Ac1 Co1 Ni4 (Cmmm)
functional: ML-PBEsol
ferromagnetic stabilization energy relative to the lowest competing magnetic order: 10 meV per magnetic atom